{"formula": "Ni (001)/Y2Si2O7 (111) stack", "xc": "ML-r2SCAN+rVV10 with HSE06 band edges", "electron barrier [eV]": 2.42}
{"formula": "Ag (111)/CeO2 (111) stack", "xc": "ML-r2SCAN+rVV10 with HSE06 band edges", "electron barrier [eV]": 0.84}
{"formula": "Cu (111)/Si2N2O (010) stack", "xc": "ML-r2SCAN+rVV10 with HSE06 band edges", "electron barrier [eV]": 4.25}
{"formula": "Re(0001) on GaPO4(01−12) (berlinite structure)", "xc": "ML-r2SCAN+rVV10 with HSE06 band edges", "electron barrier [eV]": 2.62}
{"formula": "CuZn (110)/AlF3 (11−20) stack", "xc": "ML-r2SCAN+rVV10 with HSE06 band edges", "electron barrier [eV]": 1.70}
{"formula": "Sn (100)/CaCO3 (10−14) stack", "xc": "ML-r2SCAN+rVV10 with HSE06 band edges", "electron barrier [eV]": 3.68}
{"formula": "Pd (111)/BeAl2O4 (100) stack", "xc": "ML-r2SCAN+rVV10 with HSE06 band edges", "electron barrier [eV]": 5.82}
{"formula": "Pt (001)/LaGaO3 (120) stack", "xc": "ML-r2SCAN+rVV10 with HSE06 band edges", "electron barrier [eV]": 3.07}
{"formula": "Ru(0001) on BaO(001) (rock salt structure)", "xc": "ML-r2SCAN+rVV10 with HSE06 band edges", "electron barrier [eV]": 1.53}
{"formula": "TiN(001) on AlF3(01−12) (rhombohedral trifluoride structure)", "xc": "ML-r2SCAN+rVV10 with HSE06 band edges", "electron barrier [eV]": 1.53}
{"formula": "RuAl (110)/ScPO4 (100) stack", "xc": "ML-r2SCAN+rVV10 with HSE06 band edges", "electron barrier [eV]": 2.14}
{"formula": "In (101)/HfGeO4 (001) stack", "xc": "ML-r2SCAN+rVV10 with HSE06 band edges", "electron barrier [eV]": 1.41}
{"formula": "Tl (0001)/NaCl (001) stack", "xc": "ML-r2SCAN+rVV10 with HSE06 band edges", "electron barrier [eV]": 2.48}
{"formula": "W (110)/SrMoO4 (112) stack", "xc": "ML-r2SCAN+rVV10 with HSE06 band edges", "electron barrier [eV]": 0.84}
{"formula": "AgMg (110)/KBr (110) stack", "xc": "ML-r2SCAN+rVV10 with HSE06 band edges", "electron barrier [eV]": 1.82}
{"formula": "CuAu(101) on Si3N4(10−10) (β-silicon nitride structure)", "xc": "ML-r2SCAN+rVV10 with HSE06 band edges", "electron barrier [eV]": 3.92}